Machine-learning estimates, not calculations

Fe3Al2Si4(021)/HfC(100) interface by ML-predicted r²SCAN+rVV10 → ideal work of separation 2.68 J m⁻²
Pt3Te4(0001)/Ta3N5(001) interface by ML-predicted r²SCAN+rVV10 (remark: this method failed a lab check: work of separation) → ideal work of separation 0.72 J m⁻²
P4/mmm FePd(101) on R-3m Pt3Te4(0001) by ML-predicted r²SCAN+rVV10 → ideal work of separation 1.6 J m⁻²
β-Co(110)/Ac2O3(01-11) interface by ML-predicted r²SCAN+rVV10 (remark: this method failed a lab check: work of separation) → ideal work of separation 1.43 J m⁻²
Hf3Ge(100)/BeTe(100) interface by ML-predicted r²SCAN+rVV10 (remark: this method failed a lab check: work of separation) → ideal work of separation 2.16 J m⁻²
HfMo2(111)/TiGa3(101) interface by ML-predicted r²SCAN+rVV10 → ideal work of separation 4.34 J m⁻²
Pd2B(101)/Pd3Sn(111) interface by ML-predicted r²SCAN+rVV10 → ideal work of separation 3.04 J m⁻²
AgScSe2(0001)/PbTi3O7(001) interface by ML-predicted r²SCAN+rVV10 → ideal work of separation 0.89 J m⁻²
F-43m GaSb(110) on P63/mmc AgAlO2(10-10) by ML-predicted r²SCAN+rVV10 → ideal work of separation 0.81 J m⁻²
Ge(110)/AgGaS2(101) interface by ML-predicted r²SCAN+rVV10 → ideal work of separation 1.07 J m⁻²
Mn3Ga(001)/CaP(10-10) interface by ML-predicted r²SCAN+rVV10 (remark: this method failed a lab check: work of separation) → ideal work of separation 2 J m⁻²
CoAl(110) on top of MoSi-terminated A15-type Mo3Si(001) by ML-predicted r²SCAN+rVV10 (remark: this method has passed no lab check, and failed one on pairs that react) → ideal work of separation 4.06 J m⁻²